Machine-learning estimates, not calculations

Crystal  Functional  Remark  Work of separation [J/m2]
hexagonal V2AlC(0001) on anti-Ruddlesden-Popper Ca4P2O(001)  surrogate r2SCAN+rVV10  this method failed a lab check: work of separation  1.59
hexagonal Ti(10-10) on trigonal CaMg2Bi2(10-11)  surrogate r2SCAN+rVV10  this method failed a lab check: work of separation  1.68
α-W(110) on orthorhombic RuSb2(110)  surrogate r2SCAN+rVV10  this method failed a lab check: work of separation  2.82
fluorite-type NiSi2(110) on cubic MgSe2(110)  surrogate r2SCAN+rVV10  this method failed a lab check: work of separation  0.78
tetragonal ZrSiSe(001) on bcc Nb(100)  surrogate r2SCAN+rVV10  -  2.12
cubic LaCd(111) on cubic YSe(100)  surrogate r2SCAN+rVV10  -  1.03
P63/mmc Co(0001) on Im-3m Cs(100)  surrogate r2SCAN+rVV10  -  1.06
cubic ZrIr3(100) on hexagonal Ta2GaC(0001)  surrogate r2SCAN+rVV10  -  6.92